Learned estimates of DFT results for materials that may not exist (not calculations):

compound, space group, theory, remark, highest phonon wavenumber at q = 0 (without LO–TO splitting) [cm^-1]
Cd2Sb2O7 (cadmium pyroantimonate), "Fd-3m, #227", ML-HSE06 hybrid DFT, without LO-TO splitting, 840
Rb3Th3GePd2S9, "Cmcm, #63", ML-r2SCAN+rVV10, without LO-TO splitting, 386
Sr17BCoTi6Ge2O36, "I4mm, #107", ML-r2SCAN meta-GGA, without LO-TO splitting, 924
Hg2GeS4, "I-4, #82", ML-r2SCAN+rVV10, without LO-TO splitting, 388
Zr8Ga2GeBiPb7O29, "P21, #4", ML-r2SCAN meta-GGA, without LO-TO splitting, 783
Sb2O5 (antimony pentoxide), "Cm, #8", ML-r2SCAN meta-GGA, without LO-TO splitting, 870
CeHf7O16, "Fmmm, #69", ML-r2SCAN meta-GGA, without LO-TO splitting, 753
CaMoO4, F-43m, ML-r2SCAN meta-GGA, without LO-TO splitting, 967
Ba3CaPtO6, "C2/m, #12", ML-r2SCAN meta-GGA, without LO-TO splitting, 572
Ba4Cr3ScO12, "R-3m, #166", ML-r2SCAN+U, without LO-TO splitting, 774
Sr3Ca3Fe2N6, "P1, #1", ML-r2SCAN meta-GGA, without LO-TO splitting, 700
Tl4MnBr6, "R-3c, #167", ML-r2SCAN+U+rVV10, without LO-TO splitting, 169
SrAg2TiSe2S2, C2, ML-r2SCAN meta-GGA, without LO-TO splitting, 399
Rb2AgNbSe4, "Fddd, #70", ML-r2SCAN+rVV10, without LO-TO splitting, 319
ZnF2 (zinc fluoride), "Fm-3m, #225", ML-r2SCAN meta-GGA, without LO-TO splitting, 382
Mo2P2O11, Fmmm, ML-r2SCAN+U, without LO-TO splitting, 1231